Predictions of a model fitted to DFT for materials that may not exist (not simulated directly):

1. Sr2SmTaO6 (#11): ML-r2SCAN modulus of elasticity in tension 183 GPa
2. NbPO4 (#2): ML-r2SCAN + spin-orbit coupling valence-band spin-splitting strength αv 0.0000 eV Å
3. Li2CdSiTe2Se2 (Fmm2), at 300 K: ML-r2SCAN median relaxation time of heat-carrying phonons 30.9 ps
4. BiRu6GaSn2 (#160): ML-r2SCAN (remark: probably metallic, and in good metals electrons carry most of the heat) κph,min 0.771 W/(m K)